Estimated by a model fitted to DFT

La(001) on tetragonal zirconia-type ZrO₂(101) | estimated r2SCAN+rVV10 (remark: this method failed a lab check: a work of adhesion's change between two substrates) | work of separation: 1.42 J m⁻²
cubic ScN(100)/trigonal Tm₂O₂S(0001) | estimated r2SCAN+rVV10 | work of separation: 1.37 J m⁻²
P6/mmm CoSn(10-10) on Cmcm VB(010) | estimated r2SCAN+rVV10 | work of separation: 3.85 J m⁻²
cubic YPd₃(110)/tetragonal HgCdTe₂(100) [zincblende (110)] | estimated r2SCAN+rVV10 (remark: this method failed a lab check: work of separation) | work of separation: 1.87 J m⁻²